# ML estimates for known or invented materials (not first-principles results)

crystal & symmetry & case & method & result \\
\hline
In$_4$Mg$_2$S$_{10}$Zr & C2 & - & ML-r2SCAN+rVV10 & mean lattice thermal conductivity with one isotope of each element at 300 K by the Boltzmann equation in r2SCAN 2.44 W/(m K) \\
Al$_8$Bi$_{12}$Se$_{35}$Sn$_5$ & P2$_1$/m & at 300 K & ML-r2SCAN+rVV10 & isotopically pure lattice thermal conductivity 0.63 W/(m K) \\
AlPS$_2$Se$_2$ & P222 & temperature: 300 & ML-DFT-r2SCAN & mean lattice thermal conductivity with one isotope of each element at 300 K by the Boltzmann equation in r2SCAN 2.68 W/(m K) \\
AgK$_7$Na$_8$Se$_8$ & Pm & at 300 K & ML-r2SCAN+rVV10 & isotopically pure lattice thermal conductivity 0.83 W/(m K) \\